Estimates for ideal, clean interfaces

| Compound | Theory | Ideal work of separation [J/m2] |
|---|---|---|
| hexagonal TiB₂(0001)/tetragonal Mo₂N(001) | ML-predicted r2SCAN+rVV10 | 4.97 |
| cubic ScN(100)/hexagonal BeO(101̄0) | ML-predicted r2SCAN+rVV10 | 0.84 |